Estimated by a model fitted to DFT

Q: What does surrogate r2SCAN meta-GGA give for vacancy-mediated W diffusion on the C sublattice in 3C-SiC (charge state +1)?
A: The migration barrier is 5.28 eV.